These calculated values have been blurred a little, so none is exact

With approximate hybrid DFT (HSE06), we obtain for C<sub>Si</sub>-O<sub>i</sub> in silicon-I a binding energy (positive if they attract) (between neutral defects) of 0.9 eV.
With approximate hybrid DFT (HSE06), we obtain for N<sub>O</sub>-Zn<sub>Sn</sub> in rutile stannic oxide in P4<sub>2</sub>/mnm, No. 136 (remark: N_O–Zn_Sn(+5) may not be converged; N_O(+5) can rearrange into a lower defect; N_O(+5) may not be converged; the host may rearrange around N_O(+5); the host may rearrange around Zn_Sn(+2)) a binding energy (positive if they attract) (Fermi level at the valence band's top) of 4.93 eV.